These calculated values have been blurred a little, so none is exact

* 4H-SiC (P63mc), 1NN complex of Cl substituting for C with a single P atom replacing Si: approximate HSE06 (remark: Cl_C–P_Si(+4) may not be converged) binding energy (attraction positive) for Cl_C(+3) + P_Si(+1) → Cl_C–P_Si(+4) -1.96 eV
* zinc-blende CdTe, complex of the Te vacancy and substitutional Ag on the Cd site at nearest-neighbour separation: approximate HSE06 binding energy with pair and constituents neutral 1.74 eV
* monoclinic ZrO2, complex of Ca on the Zr site and substitutional Cl on the O sublattice: approximate HSE06 binding energy (Fermi level at mid-gap) 1 eV
* rutile GeO2, F_O-V_Ge pair: approximate HSE06 (remark: F_O–v_Ge(+2) can rearrange into a lower defect; the host may rearrange around F_O–v_Ge(+2); a lower state of F_O–v_Ge(+2) may be missing; F_O–v_Ge can rearrange into a lower defect; v_Ge(0) can rearrange into a lower defect; the host may rearrange around v_Ge(0); v_Ge can rearrange into a lower defect) binding energy of the +2 complex 1.77 eV
* bixbyite In2O3, Al_In-Si_In complex: approximate HSE06 complex binding energy with E_F at mid-gap -0.08 eV
* polar orthorhombic HfO2, N replacing an O atom beside Mg in place of one Hf atom: approximate HSE06 binding energy of the pair in charge state -3 -0.77 eV
* 2H-MoS2, Se at a site normally held by S paired with a single Mo vacancy at nearest-neighbour distance: approximate HSE06 binding energy (positive if they attract) (Se_S(0) + v_Mo(0) → Se_S–v_Mo(0)) 0.07 eV
* zinc-blende GaAs (F-43m), V_As defect immediately neighbouring Se at a site normally held by As: approximate HSE06 (remark: the host may rearrange around Se_As–v_As(0); Se_As–v_As can rearrange into a lower defect; v_As can rearrange into a lower defect) binding energy at E_F = mid-gap 0.34 eV
* beta-Ga2O3 (C2/m), Li on the Ga sublattice with an extra Li atom between lattice sites as its nearest neighbour: approximate HSE06 binding energy (positive if they attract) (Li_Ga(-2) + Li_i(+1) → Li_Ga–Li_i(-1)) 2 eV
* alpha-Al2O3, complex of Mg substituting for Al and N substituting for O: approximate HSE06 (remark: Mg_Al–N_O(-2) is lower with its parts further apart) binding energy (positive if they attract) (Fermi level at the conduction band's bottom) -1.01 eV
* In0.5Ga0.5As, with In and Ga in alternate (001) planes (the real alloy is mostly random), Be on Ga's site next to a vacancy of As: approximate HSE06 pair binding energy for a Fermi level at the valence band's top 0.77 eV
* diamond-cubic Ge (Fd-3m), complex of an empty Ge lattice site and an extra Li atom between lattice sites at nearest-neighbour separation: approximate HSE06 (remark: the atom fills the vacancy) binding energy evaluated at the conduction band's bottom 1.31 eV
* cubic Sc2O3, N occupying one O site directly beside a single F atom replacing O: approximate HSE06 (remark: the host may rearrange around F_O–N_O(+5)) binding energy of the complex formed via F_O(+1) + N_O(+4) → F_O–N_O(+5) -0.89 eV
* zinc-blende ZnS, complex of Al substituting for Zn and substitutional Al on the Zn sublattice: approximate HSE06 charge-neutral pair binding energy 0.54 eV
* HfZrO4 (Pc), first-neighbour pair formed by substitutional La on the Hf site and Ta occupying one Hf site, an ordered alloy: approximate HSE06 fixed-charge binding energy for La_Hf(-1) + Ta_Hf(0) → La_Hf–Ta_Hf(-1) -0.18 eV
* rhombohedral LaAlO3, N at an O site paired with a vacant Al site: approximate HSE06 (remark: N_O–v_Al(+5) may not be converged; the host may rearrange around v_Al(+2); a lower state of v_Al(+2) may be missing) Fermi-level-dependent binding energy at the valence band's top 6.74 eV